Surrogate-model predictions

With surrogate hybrid DFT (HSE06), we obtain for a Sn atom occupying an Al lattice site neighboring a Si atom occupying an Al lattice site in AlN a complex binding energy (neutral pair from neutral constituents, positive = bound) of 2.07 eV.

Calculations on substitutional Te neighboring substitutional Ag in Si with ML-hybrid DFT (HSE06) yield a complex binding energy (Ag$_{\mathrm{Si}}^{-1}$ + Te$_{\mathrm{Si}}^{+1}$ ⇌ (Ag$_{\mathrm{Si}}$–Te$_{\mathrm{Si}}$)$^{0}$, positive = bound) of 2.06 eV.

With surrogate hybrid DFT (HSE06), we obtain for an interstitial Cu atom neighboring a Ba atom occupying a Si lattice site in 4H-SiC a complex binding energy (neutral pair from neutral constituents, positive = bound) of 2.65 eV.

With ML-estimated hybrid DFT (HSE06), we obtain for an interstitial Cu atom neighboring a Zr atom occupying a Ga lattice site in beta-Ga$_2$O$_3$ [#12] a complex binding energy (Fermi energy at mid-gap, positive = bound) of -0.26 eV.

With estimated hybrid DFT (HSE06), we obtain for Li on Ga's site next to Ti on Ga's site in wurtzite GaN [P63mc] a complex binding energy (Fermi energy at the valence band edge, positive = bound) of 0.31 eV.

Calculations on a Zn atom occupying a Zr lattice site neighboring a Ta atom occupying a Zr lattice site in monoclinic ZrO$_2$ with ML-hybrid DFT (HSE06) yield a complex binding energy (Ta$_{\mathrm{Zr}}^{+1}$ + Zn$_{\mathrm{Zr}}^{-2}$ ⇌ (Ta$_{\mathrm{Zr}}$–Zn$_{\mathrm{Zr}}$)$^{-1}$, positive = bound) of 0.58 eV.

With surrogate hybrid DFT (HSE06), we obtain for an interstitial Fe atom neighboring a C atom occupying a Si lattice site in α-quartz SiO$_2$ a complex binding energy (C$_{\mathrm{Si}}^{0}$ + Fe$_{\mathrm{i}}^{+1}$ ⇌ (C$_{\mathrm{Si}}$–Fe$_{\mathrm{i}}$)$^{+1}$, positive = bound) of 0.81 eV.

With ML-estimated hybrid DFT (HSE06), we obtain for a Hf vacancy defect neighboring a Lu atom occupying a Hf lattice site in o-HfO$_2$ [#29] a complex binding energy (Lu$_{\mathrm{Hf}}^{-1}$ + Vac$_{\mathrm{Hf}}^{-2}$ ⇌ (Lu$_{\mathrm{Hf}}$–Vac$_{\mathrm{Hf}}$)$^{-3}$, positive = bound) of -0.08 eV.